Estimates for ideal, clean interfaces

Ti2GaC (0001)/Ti3B4 (001) by ML-r2SCAN+rVV10 → work of separation W_sep 3.22 J/m²
ScSi (010)/MnAl (001) by ML-r2SCAN+rVV10 → work of separation W_sep 2.78 J/m²
Sn (110)/Tc (10-10) by ML-r2SCAN+rVV10 → work of separation W_sep 2.87 J/m²
Ir2Si (001)/YB2 (11-20) by ML-r2SCAN+rVV10 → work of separation W_sep 4.1 J/m²
Pa-3 PdSb2(100) on P63/mmc Ta2GaC(0001) by ML-r2SCAN+rVV10 → work of separation W_sep 2.83 J/m²
Sc5Si3 (0001)/NaErS2 (0001) by ML-r2SCAN+rVV10 (remark: this method failed a lab check: work of separation) → work of separation W_sep 1.61 J/m²
Ca3GeO (110)/Bi2O2Se (112) by ML-r2SCAN+rVV10 → work of separation W_sep 1.78 J/m²
Fm-3m Ir(111) on Fd-3m LaPt2(110) by ML-r2SCAN+rVV10 → work of separation W_sep 3.82 J/m²